Estimates from a network trained on simulations for real and hypothetical materials (not first-principles results):

PoSe2F in C2/m | ML-r²SCAN | effective mass of holes 0.43 mₑ
trigonal Rb₃P₂Br₉ in P3̄m1, trigonal | ML-r2SCAN+rVV10 | effective mass of holes 0.83 mₑ
orthorhombic Na₂SrCdSb₂ in Pmc2₁, orthorhombic | ML-r2SCAN+rVV10 | effective mass of holes 0.39 mₑ
monoclinic Np(HPO₃)₂ in C2/m, monoclinic | an ML model of a calculation of effective masses (r2SCAN on HSE06's structure, without spin-orbit coupling) | average effective mass of holes 9.0 mₑ
orthorhombic C₆H₂Cs₂N₂O₄ in Pnma, orthorhombic | ML-r2SCAN+rVV10 | effective mass of holes 12.2 mₑ
monoclinic Li₄ZnGe₂Te₃S₄ in C2, monoclinic | ML-r2SCAN+rVV10 | effective mass of holes 0.85 mₑ
monoclinic CaV₄O₈ in C2/m, monoclinic | ML-r²SCAN | effective mass of holes 2.56 mₑ
rhombohedral Cs₃GeMn₂Cl₉ in R3m, rhombohedral | ML-r2SCAN+U+rVV10 | effective mass of holes 2.72 mₑ
trigonal CsRb₃K₂Sb₂ in P3m1, trigonal | ML-r2SCAN+rVV10 | effective mass of holes 2.93 mₑ
BaSrMgMoO6 in F-43m | ML-r²SCAN | effective mass of holes 2.04 mₑ
monoclinic Ra₂OICl in C2/m, monoclinic | ML-r2SCAN+rVV10 | effective mass of holes 7.0 mₑ
monoclinic PtGeSeS₂ in C2/m, monoclinic | ML-r2SCAN+rVV10 | effective mass of holes 1.10 mₑ